# Machine-learning estimates for possibly hypothetical materials

Q: What does ML-r2SCAN+rVV10 with HSE06 band edges give for a N-for-Te substitution (NTe) in Zn2TeSe (P3m1) (in the growth limit that most favours this defect) (remark: further charges may be stable)?
A: The formation energy for EF in the middle of the band gap is 1.34 eV.

Q: What does ML-r2SCAN with HSE06 band edges give for a Te-on-Cs antisite defect (TeCs) in Cs8TeSe3 (I4/mmm) (in the growth limit that most favours this defect) (remark: further charges may be stable)?
A: The formation energy for EF in the middle of the band gap is 1.28 eV.